Machine-learning estimates, not calculations

## Im-3m Mo(111) on R-3m RbPrSe2(0001)
ML-estimated r2SCAN+rVV10 results
remark: this method failed a lab check: work of separation
work of separation W$_{sep}$: 0.55 J m⁻²

## Im-3m Na(100) on Fm-3m NaH(100)
ML-estimated r2SCAN+rVV10 results
remark: this method failed a lab check: work of separation
work of separation W$_{sep}$: 0.22 J m⁻²

## La(111)/OsO$_{2}$(101) interface
ML-estimated r2SCAN+rVV10 results
remark: this method has passed no lab check, and failed one on pairs that react
work of separation W$_{sep}$: 4.38 J m⁻²

## Fm-3m Pt(111) on Pnma Sr2Ge(001)
ML-estimated r2SCAN+rVV10 results
remark: this method failed a lab check: work of separation
work of separation W$_{sep}$: 2.86 J m⁻²

## LaCuO$_{3}$(10$\bar{1}$4) [R$\bar{3}$c]/ZnGeP$_{2}$(110) [I$\bar{4}$2d] interface
ML-estimated r2SCAN+rVV10 results
remark: this method failed a lab check: work of separation
work of separation W$_{sep}$: 2.65 J m⁻²

## Ni$_{3}$N(0001) [P6$_{3}$22]/Cs(111) [Im$\bar{3}$m] interface
ML-estimated r2SCAN+rVV10 results
work of separation W$_{sep}$: 1.27 J m⁻²

## K(110)/ZnF$_{2}$(100) interface
ML-estimated r2SCAN+rVV10 results
remark: this method has passed no lab check, and failed one on pairs that react
work of separation W$_{sep}$: 0.8 J m⁻²

## V$_{3}$B$_{4}$(110) [Immm]/NaI(100) [Fm$\bar{3}$m] interface
ML-estimated r2SCAN+rVV10 results
remark: this method failed a lab check: work of separation
work of separation W$_{sep}$: 0.51 J m⁻²

## CrB(010) [Cmcm]/Ta$_{2}$N(0001) [P$\bar{3}$1m] interface
ML-estimated r2SCAN+rVV10 results
work of separation W$_{sep}$: 5.81 J m⁻²

## ZrGe(001) [Pnma]/CdSe(11$\bar{2}$0) [P6$_{3}$mc] interface
ML-estimated r2SCAN+rVV10 results
remark: this method failed a lab check: work of separation
work of separation W$_{sep}$: 0.85 J m⁻²

## Pt$_{2}$Si$_{3}$(10$\bar{1}$0) [P6$_{3}$/mmc]/Bi$_{2}$O$_{2}$S(110) [Pnnm] interface
ML-estimated r2SCAN+rVV10 results
remark: this method failed a lab check: work of separation
work of separation W$_{sep}$: 1.28 J m⁻²

## V$_{2}$AlC(0001) [P6$_{3}$/mmc]/BeSe(110) [F$\bar{4}$3m] interface
ML-estimated r2SCAN+rVV10 results
remark: this method failed a lab check: work of separation
work of separation W$_{sep}$: 2.16 J m⁻²

## BaNb$_{2}$O$_{6}$(021) [C222$_{1}$]/KH(100) [Fm$\bar{3}$m] interface
ML-estimated r2SCAN+rVV10 results
work of separation W$_{sep}$: 0.46 J m⁻²

## Sc(0001) on PtCoO2(01−12) (delafossite structure)
ML-estimated r2SCAN+rVV10 results
remark: this method has passed no lab check, and failed one on pairs that react
work of separation W$_{sep}$: 4.34 J m⁻²

## NiMnSb(100) [F$\bar{4}$3m]/CaS(100) [Fm$\bar{3}$m] interface
ML-estimated r2SCAN+rVV10 results
remark: this method failed a lab check: work of separation
work of separation W$_{sep}$: 1.61 J m⁻²

## TaS$_{3}$(10$\bar{1}$) [P2$_{1}$/m]/Co$_{2}$B(101) [I4/mcm] interface
ML-estimated r2SCAN+rVV10 results
work of separation W$_{sep}$: 1.51 J m⁻²

## ZrO$_{2}$(110) [Fm$\bar{3}$m]/Bi$_{4}$Ge$_{3}$O$_{12}$(110) [I$\bar{4}$3d] interface
ML-estimated r2SCAN+rVV10 results
work of separation W$_{sep}$: 1.93 J m⁻²

## Cu(100) [Fm$\bar{3}$m]/YH$_{2}$(110) [Fm$\bar{3}$m] interface
ML-estimated r2SCAN+rVV10 results
work of separation W$_{sep}$: 1.88 J m⁻²

## CuAu$_{3}$(100) [Pm$\bar{3}$m]/MgF$_{2}$(100) [P4$_{2}$/mnm] interface
ML-estimated r2SCAN+rVV10 results
remark: this method failed a lab check: work of separation
work of separation W$_{sep}$: 0.39 J m⁻²

## P63/mmc Zr(10-10) on Pm-3m MgPd(110)
ML-estimated r2SCAN+rVV10 results
work of separation W$_{sep}$: 2.84 J m⁻²

## Cu(111) [Fm$\bar{3}$m]/CaZn$_{2}$As$_{2}$(0001) [P$\bar{3}$m1] interface
ML-estimated r2SCAN+rVV10 results
remark: this method failed a lab check: work of separation
work of separation W$_{sep}$: 1.63 J m⁻²

## SrMg(100) [Pm$\bar{3}$m]/MoC(10$\bar{1}$0) [P$\bar{6}$m2] interface
ML-estimated r2SCAN+rVV10 results
work of separation W$_{sep}$: 2.67 J m⁻²

## Ru(0001) [P6$_{3}$/mmc]/BeF$_{2}$(10$\bar{1}$1) [P3$_{1}$21] interface
ML-estimated r2SCAN+rVV10 results
remark: this method failed a lab check: work of separation
work of separation W$_{sep}$: 0.73 J m⁻²

## Rh$_{2}$P(111) [Fm$\bar{3}$m]/KZnF$_{3}$(100) [Pm$\bar{3}$m] interface
ML-estimated r2SCAN+rVV10 results
remark: this method failed a lab check: work of separation
work of separation W$_{sep}$: 0.79 J m⁻²